* CaNi$_{8}$ (No. 139): ML-r²SCAN volume-specific absorption cross-section σ$_{abs}$/V of a small sphere in H₂O (400–700 nm) 16.8 μm²/μm³
* MnPd$_{3}$Zn (No. 63): ML-r²SCAN volume-specific absorption cross-section σ$_{abs}$/V of a small sphere in H₂O (400–700 nm) 16.7 μm²/μm³
* BiIn$_{3}$ (No. 139): ML-r²SCAN+rVV10 volume-specific absorption cross-section σ$_{abs}$/V of a small sphere in H₂O (400–700 nm) 6.10 μm²/μm³
* La$_{2}$MnPt (No. 38): ML-r²SCAN volume-specific absorption cross-section σ$_{abs}$/V of a small sphere in H₂O (400–700 nm) 21.2 μm²/μm³
* La$_{3}$Li$_{3}$Si$_{2}$ (No. 63): ML-r²SCAN volume-specific absorption cross-section σ$_{abs}$/V of a small sphere in H₂O (400–700 nm) 18.0 μm²/μm³
* Hf$_{2}$Sb$_{3}$Sc (No. 187): ML-r²SCAN volume-specific absorption cross-section σ$_{abs}$/V of a small sphere in H₂O (400–700 nm) 13.1 μm²/μm³
* Au$_{4}$Nb$_{4}$Zn$_{3}$ (No. 71): ML-r²SCAN volume-specific absorption cross-section σ$_{abs}$/V of a small sphere in H₂O (400–700 nm) 12.9 μm²/μm³
* Bi$_{2}$La$_{6}$Mo (No. 189): ML-r²SCAN volume-specific absorption cross-section σ$_{abs}$/V of a small sphere in H₂O (400–700 nm) 15.0 μm²/μm³
* InN$_{2}$SnTi$_{4}$ (No. 187): ML-r²SCAN volume-specific absorption cross-section σ$_{abs}$/V of a small sphere in H₂O (400–700 nm) 15.2 μm²/μm³
* Ge$_{4}$Os$_{6}$Sr$_{2}$Zn$_{5}$Zr$_{3}$ (No. 119): ML-r²SCAN volume-specific absorption cross-section σ$_{abs}$/V of a small sphere in H₂O (400–700 nm) 11.4 μm²/μm³
* LaPd$_{4}$Sn$_{2}$Sr (No. 187): ML-r²SCAN volume-specific absorption cross-section σ$_{abs}$/V of a small sphere in H₂O (400–700 nm) 27.0 μm²/μm³
* Ge$_{2}$Ru$_{9}$SnZr$_{6}$ (No. 123): ML-r²SCAN volume-specific absorption cross-section σ$_{abs}$/V of a small sphere in H₂O (400–700 nm) 7.83 μm²/μm³
* Ag$_{2}$AlMg (No. 62): ML-r²SCAN volume-specific absorption cross-section σ$_{abs}$/V of a small sphere in H₂O (400–700 nm) 10.6 μm²/μm³
* Nb2Al3Ir (P63/mmc): ML-r²SCAN volume-specific absorption cross-section σ$_{abs}$/V of a small sphere in H₂O (400–700 nm) 12.9 μm²/μm³
* GePt$_{8}$Si$_{2}$ (No. 71): ML-r²SCAN volume-specific absorption cross-section σ$_{abs}$/V of a small sphere in H₂O (400–700 nm) 13.4 μm²/μm³
* Ge$_{3}$PtSr$_{3}$ (No. 12): ML-r²SCAN volume-specific absorption cross-section σ$_{abs}$/V of a small sphere in H₂O (400–700 nm) 14.7 μm²/μm³
* TaAlC2 (R-3m): ML-r²SCAN volume-specific absorption cross-section σ$_{abs}$/V of a small sphere in H₂O (400–700 nm) 14.3 μm²/μm³
* BaCu$_{2}$GaZn (No. 119): ML-r²SCAN volume-specific absorption cross-section σ$_{abs}$/V of a small sphere in H₂O (400–700 nm) 22.8 μm²/μm³
* Cd$_{2}$Mg (No. 194): ML-r²SCAN volume-specific absorption cross-section σ$_{abs}$/V of a small sphere in H₂O (400–700 nm) 6.36 μm²/μm³
* AgCaInPd (No. 160): ML-r²SCAN volume-specific absorption cross-section σ$_{abs}$/V of a small sphere in H₂O (400–700 nm) 40.2 μm²/μm³
* LuPdPt$_{2}$Sc$_{7}$Sn$_{4}$V$_{6}$ (No. 189): ML-r²SCAN volume-specific absorption cross-section σ$_{abs}$/V of a small sphere in H₂O (400–700 nm) 14.4 μm²/μm³
* Sc2Ni4InSi3 (P-4m2): ML-r²SCAN volume-specific absorption cross-section σ$_{abs}$/V of a small sphere in H₂O (400–700 nm) 18.2 μm²/μm³
* Cu6Zn2CN (P4/mmm): ML-r²SCAN volume-specific absorption cross-section σ$_{abs}$/V of a small sphere in H₂O (400–700 nm) 18.3 μm²/μm³
* ScHfTiBi (P4mm): ML-r²SCAN volume-specific absorption cross-section σ$_{abs}$/V of a small sphere in H₂O (400–700 nm) 14.0 μm²/μm³